Provenance: each value below was estimated by a machine-learned model emulating the named method, and none was calculated or measured. Some random noise has been added.

The work of adhesion (energy per area to part the interface into relaxed surfaces, leaving the impurity where the energy is lower) for the K (110)/PtSi (210) (MnP structure) interface after the addition of 6.5 atoms of magnesium per square nanometre (remark: not checked against measurements), according to ML-r²SCAN, is about 0.58 J/m2.
The ML-r²SCAN functional places the dopant segregation energy (best interface site relative to the semiconductor interior, negative if the interface is preferred) for the magnesium-on-Si substitution at the buried interface of Mo3Si-covered Si (110) (remark: an idealized interface) at -3.3 eV.
Note that the ML-HSE06 binding energy (positive if they attract) (between neutral defects) for a vacancy of Si next to a vacancy of Zr in ZrSiO4 (I41/amd) is 3.5 eV.
For reference, the ML-HSE06 binding energy of the added interstitial for the defect in diamond cubic Si (Fd-3m) made by adding one molybdenum atom in an interstitial position to the dopant-decorated vacancy P3V (remark: all defects neutral) is 2.4 eV.
Within ML-r²SCAN, the best-site segregation energy (interface minus semiconductor interior) for interstitial zirconium at the interface that SiGe (110) forms with ScRh (relaxed from COD 2310892) (remark: an idealized interface) comes to -1.5 eV.
The segregation energy (final minus initial energy as the dopant leaves the semiconductor interior for the best interface site) that ML-r²SCAN assigns to one germanium atom in place of a host Si atom at the interface of a-In0.9P0.1O1.6 on Si (001) (remark: an idealized interface; a learned potential made the glass) is -0.31 eV.
As for the Bi_Ge-Re_Ge associate in germanium, the binding energy (positive = bound) for neutral pair from neutral constituents with ML-HSE06 comes out at 1.04 eV.
Turning to the Cd (0001)/B-terminated NbB2 (0001) (aluminium diboride structure) interface with carbon impurities at 5.2e14 cm⁻² (remark: not checked against measurements), the ML-r²SCAN relaxed work of adhesion amounts to 0.2 J/m2.
The ML-r²SCAN segregation energy (best interface site versus semiconductor bulk, negative values favour pile-up) for a single platinum interstitial at the interface of Si (111) with an overlayer of Fe3Si (remark: an idealized interface) is -2.4 eV.
